Estimates, from a fitted model

compound | ML-estimated highest optical phonon frequency [meV]
In3Sb, 13.9
Na6Ti6Ga3Co9O26, 89.3
Rb2NaAlH6, 172
CoRh4S10, 52.2
SrLiCd6As5, 30.6
ReNi4, 33.0
Bi3.85Ru0.15PdSe4O12, 96.2
Na3Y3Er4O12, 79.0
Sr0.99Sn0.01F2, 35.3
AgGe2KN2, 96.3
Si2.85Ge0.15O7 [P-1, No. 2], 148
Mn2CoO4, 82.5
Sr2TeNi0.3Fe0.7O6, 94.0
Sr2AlPO6, 116
CoAs2SeO7, 114